Machine-learning estimates, not calculations

When P-3m1 NiTe2(0001) on F-43m GaP(100) is calculated with ML-r2SCAN+rVV10 (remark: this method failed a lab check: work of separation), the separation work is 0.42 J m-2.
When β-Co(100) deposited on monoclinic Nb₂Se(001) is calculated with ML-r2SCAN+rVV10, the separation work is 2.2 J m-2.
We ran ML-r2SCAN+rVV10 on pseudobrookite-type Ta₃N₅(110) covered by Rh(001) (remark: this method failed its lab check) and found that its ideal work of separation (W_sep) is 2.48 J m-2.
We ran ML-r2SCAN+rVV10 on triclinic Fe₃Al₂Si₃(001) deposited on B1 CdO(100) and found that its separation work is 2.09 J m-2.